Calculated results with some random noise added

1. HfO2 in Pca21, In_Hf substitution: approximate HSE06 (remark: the host may rearrange around In_Hf(+1)) ε(+1/0) above the valence band maximum 0.11 eV